Surrogate-model predictions

## P6322 Ni3N(10-11) on Pmmn RuB2(001)
ML-predicted r2SCAN+rVV10 results
work of separation: 5.01 J m-2

## monoclinic NbSb<sub>2</sub> (20-1) on a hexagonal Pd<sub>2</sub>Si (11-21) substrate
ML-predicted r2SCAN+rVV10 results
work of separation: 1.88 J m-2

## F-43m BeTe(111)A on Fm-3m Be2C(111)
ML-predicted r2SCAN+rVV10 results
work of separation: 0.54 J m-2

## rhombohedral PdCoO<sub>2</sub> (01-12) on a tetragonal ZrH<sub>2</sub> (101) substrate
ML-predicted r2SCAN+rVV10 results
work of separation: 2.67 J m-2

## cubic ScSe (100) on a cubic TaC (100) substrate
ML-predicted r2SCAN+rVV10 results
work of separation: 1.37 J m-2

## tetragonal NdOCl (001) on a cubic ZnCr<sub>2</sub>O<sub>4</sub> (100) substrate
ML-predicted r2SCAN+rVV10 results
work of separation: 1.59 J m-2

## cubic Nb<sub>3</sub>Sn (100) on a tetragonal ZnGeP<sub>2</sub> (100) substrate
ML-predicted r2SCAN+rVV10 results
remark: this method failed a lab check: work of separation
work of separation: 3.19 J m-2

## cubic TiW (100) [bcc (100)] on a cubic YRh<sub>2</sub> (111) substrate
ML-predicted r2SCAN+rVV10 results
work of separation: 3.95 J m-2

## Zr(0001) on CaWO4(112) (scheelite structure)
ML-predicted r2SCAN+rVV10 results
remark: this method failed a lab check: a work of adhesion's change between two substrates
work of separation: 2.06 J m-2

## hexagonal Re (0001) on a monoclinic SrGa<sub>4</sub>O<sub>7</sub> (100) substrate
ML-predicted r2SCAN+rVV10 results
remark: this method failed a lab check: work of separation
work of separation: 2.6 J m-2

## tetragonal MoO<sub>2</sub> (101) on a trigonal Er<sub>2</sub>O<sub>2</sub>Se (0001) substrate
ML-predicted r2SCAN+rVV10 results
remark: this method failed a lab check: work of separation
work of separation: 1.68 J m-2

## R-3c Ni3C(11-23) on Pnnm NiSb2(110)
ML-predicted r2SCAN+rVV10 results
work of separation: 2.93 J m-2

## I4/mmm BaO2(001) on Pca21 CoAsS(100)
ML-predicted r2SCAN+rVV10 results
work of separation: 1.24 J m-2

## cubic Rh (100) on a tetragonal TaP (103) substrate
ML-predicted r2SCAN+rVV10 results
work of separation: 4.55 J m-2

## monoclinic Ba<sub>3</sub>P<sub>14</sub> (010) on a cubic NaF (100) substrate
ML-predicted r2SCAN+rVV10 results
work of separation: 0.2 J m-2

## orthorhombic Ca<sub>3</sub>AsN (100) on a cubic CeO<sub>2</sub> (110) substrate
ML-predicted r2SCAN+rVV10 results
work of separation: 2.01 J m-2

## rhombohedral Ni<sub>3</sub>S<sub>2</sub> (01-12) on a hexagonal Zr (0001) substrate
ML-predicted r2SCAN+rVV10 results
work of separation: 3.88 J m-2

## orthorhombic Hf<sub>3</sub>AlN (001) on an orthorhombic Co<sub>2</sub>Si (101) substrate
ML-predicted r2SCAN+rVV10 results
work of separation: 4.5 J m-2

## Fm-3m Cu(111) on Pm-3m TiIr3(110)
ML-predicted r2SCAN+rVV10 results
work of separation: 3.88 J m-2

## tetragonal BaS<sub>3</sub> (100) on a tetragonal Ba<sub>2</sub>ZnN<sub>2</sub> (101) substrate
ML-predicted r2SCAN+rVV10 results
work of separation: 0.7 J m-2

## Fm-3m Cs2ZrCl6(110) on Fm-3m KI(110)
ML-predicted r2SCAN+rVV10 results
work of separation: 0.27 J m-2

## hexagonal Tc (10-11) on a tetragonal CaHI (001) substrate
ML-predicted r2SCAN+rVV10 results
remark: this method failed a lab check: work of separation
work of separation: 0.57 J m-2

## orthorhombic Ni<sub>3</sub>B (011) on a cubic HfMo<sub>2</sub> (110) substrate
ML-predicted r2SCAN+rVV10 results
work of separation: 5.44 J m-2

## cubic YPd<sub>3</sub> (111) on a trigonal HfTe<sub>2</sub> (0001) substrate
ML-predicted r2SCAN+rVV10 results
work of separation: 1.33 J m-2

## cubic TiTc (100) on a cubic ZnSe<sub>2</sub> (110) substrate
ML-predicted r2SCAN+rVV10 results
remark: this method failed a lab check: work of separation
work of separation: 3.26 J m-2

## cubic DyH<sub>2</sub> (111) on a rhombohedral La<sub>4</sub>Ti<sub>3</sub>O<sub>12</sub> (0001) substrate
ML-predicted r2SCAN+rVV10 results
remark: this method failed a lab check: work of separation
work of separation: 1.1 J m-2

## R-3m RbErO2(0001) on R-3m Al4C3(0001)
ML-predicted r2SCAN+rVV10 results
work of separation: 0.3 J m-2

## orthorhombic PtGe (001) on a tetragonal ZnSiAs<sub>2</sub> (100) substrate
ML-predicted r2SCAN+rVV10 results
remark: this method failed a lab check: work of separation
work of separation: 1.5 J m-2

## Au (111) bonded to CaO (110)
ML-predicted r2SCAN+rVV10 results
remark: this method failed a lab check: a work of adhesion's change between two substrates
work of separation: 1.12 J m-2

## orthorhombic Pd<sub>3</sub>Te<sub>2</sub> (010) on an orthorhombic Ga (001) substrate
ML-predicted r2SCAN+rVV10 results
work of separation: 1.89 J m-2

## I4/mmm Ba2HfS4(110) on I-42d CuInSe2(101)
ML-predicted r2SCAN+rVV10 results
work of separation: 0.73 J m-2

## cubic YB<sub>12</sub> (100) on a tetragonal BiOF (001) substrate
ML-predicted r2SCAN+rVV10 results
remark: this method failed a lab check: work of separation
work of separation: 0.97 J m-2